These calculated values have been blurred a little, so none is exact

crystal & space group & case & method & remark & (+4/+6) CTL below the CBM [eV] \\
\hline
monoclinic HfO$_{2}$ & No. 14 & C-for-O substitution (C$_{\mathrm{O}}$) & approximate DFT-HSE06 & the host may rearrange around C_O(+6); C_O(+6) may not be converged & 3.67 \\